compound & method & valence offset (film less substrate) [eV] \\
\hline
P4$_2$/mnm SnO$_2$(100) covered by Cc Ga$_2$Se$_3$(010) & ML-r2SCAN+rVV10 with HSE06 band edges & 2.8 \\